Estimates for ideal, clean interfaces

[ML-predicted r²SCAN+rVV10] orthorhombic Y3Ge4(001)/rhombohedral RbHoS2(0001) (remark: this method failed a lab check: work of separation): work of separation = 0.29 J/m²